Values estimated by a neural network for real and hypothetical materials:

| compound | symmetry | functional | CBM effective mass [m_0] |
|---|---|---|---|
| Cs7Sn7SbSe12 | No. 146 | ML-r2SCAN meta-GGA | 1.17 |
| Mg2HfSe4 | Cmmm | ML-r²SCAN+rVV10 | 0.45 |